Estimated by a model fitted to DFT

RbAlF4 (100) on MnPS3 (001) | ML-estimated r2SCAN+rVV10 | work of separation 0.24 J/m²
AlTi4N3 (0001) on Ag (110) | ML-estimated r2SCAN+rVV10 | work of separation 3.03 J/m²
PdHg (101) on LaBi (100) | ML-estimated r2SCAN+rVV10 | work of separation 1.34 J/m²
Fm-3m Co2FeAl(100) on Pnma SrHfO3(010) | ML-estimated r2SCAN+rVV10 (remark: this method failed a lab check: work of separation) | work of separation 2.77 J/m²
Cmcm ScGe(010) on Pna21 CdP2(010) | ML-estimated r2SCAN+rVV10 (remark: this method failed a lab check: work of separation) | work of separation 1.12 J/m²
HoTe (100) on IrF3 (10-11) | ML-estimated r2SCAN+rVV10 (remark: this method failed a lab check: work of separation) | work of separation 3 J/m²
WP2 (010) on Ag3Sn (001) | ML-estimated r2SCAN+rVV10 | work of separation 1.3 J/m²
BiF3 (100) on BaGeF6 (11-20) | ML-estimated r2SCAN+rVV10 | work of separation 0.5 J/m²
Fm-3m YSb(100) on Fm-3m NdSe(100) | ML-estimated r2SCAN+rVV10 | work of separation 1.27 J/m²
Pd (001) in contact with Co-terminated CoSi (111) | ML-estimated r2SCAN+rVV10 (remark: this method has passed no lab check, and failed one on pairs that react) | work of separation 3.98 J/m²
Mo2C (101) on Ti5Si4 (100) | ML-estimated r2SCAN+rVV10 | work of separation 4.53 J/m²
Mg (0001) on BaMoO3 (100) | ML-estimated r2SCAN+rVV10 | work of separation 1.61 J/m²